Properties predicted by machine learning for materials that may not exist (not calculations):

compound  functional  interface energy [J/m²]
Cr3Si contact to Cd2SeTe(110)  ML-DFT (r2SCAN)  2.1
Sc5Si3 contact to c-BN(001)  ML-DFT (r2SCAN)  2.6
PtCoO2 contact to AlGaN2(0001)  ML-DFT (r2SCAN)  -2.2
VH2 contact to O-terminated diamond(110)  ML-DFT (r2SCAN)  -2.7
TiB2 contact to Si(111)  ML-DFT (r2SCAN)  2.1
Ti3AlC2 contact to InAlP2(001)  ML-DFT (r2SCAN)  -0.8
Nb2Se contact to diamond(111)  ML-DFT (r2SCAN)  3.1
Ti2Pd3 on AlSb(001)  ML-DFT (r2SCAN)  0.2